# A fitted model's guesses

## GdGaS₃ (space group P4mm)
ML-r²SCAN results
electronic part of the relative permittivity at the r²SCAN level: 6.6

## CaCr₂S₂O₁₃ (space group P6₂22)
ML-HSE results
electronic contribution to the dielectric constant: 2.9

## ZrF4 (space group C2/c)
ML-HSE results
electronic contribution to the dielectric constant: 2.6

## MgV₄O₁₁ (space group C2/m)
ML-r²SCAN results
electronic part of the relative permittivity at the r²SCAN level: 4.6

## Cs3TlTaS3F3 (space group I4mm)
ML-r²SCAN results
electronic part of the relative permittivity at the r²SCAN level: 3.5

## Li2InAlTe4 (space group C2)
ML-r²SCAN results
electronic part of the relative permittivity at the r²SCAN level: 6.0

## Ga₅C₃N (space group P6₃mc)
ML-HSE results
electronic contribution to the dielectric constant: 7.6

## Mg3B2N4 (space group P21/c)
ML-r²SCAN results
electronic contribution to the dielectric constant: 3.8